Estimated by a model fitted to DFT

monoclinic HfO2, one Cu atom in an interstitial position next to an extra Li atom between lattice sites
functional: surrogate HSE06
binding energy with the Fermi level at the conduction band's bottom: 0.32 eV

alpha-GaN, substitutional Fe on the Ga site with a single Ga interstitial as its nearest neighbour
functional: ML-HSE06
binding energy of the +2 complex: 2.41 eV